Ag₂CuNbTe₄ (P4̄2m, No. 111) / ML-r²SCAN / optical dielectric constant calculated with r2SCAN: 7.76
NiB4S7 (Pmn21) / ML-r²SCAN / electronic dielectric constant: 8.1
Ba₃MgO₁₃S₂Te (P3̄m1, No. 164) / ML-HSE / electronic dielectric constant: 2.97
Ca₂Mo₃O₈ (Cm, No. 8) / ML-HSE / electronic dielectric constant: 4.89
IrMg₂O₄ (Imma, No. 74) / ML-r²SCAN / optical dielectric constant calculated with r2SCAN: 5.59
Cu₆K₆Mn₂O₁₇S₃ (Cmc2₁, No. 36) / ML-HSE06, on the structure from r²SCAN+U / electronic dielectric constant: 2.91
HINa₂O₄ (P1̄, No. 2) / ML-r²SCAN / electronic dielectric constant: 2.71
Sr4Ti3O10 (P31c) / ML-r²SCAN / electronic dielectric constant: 4.91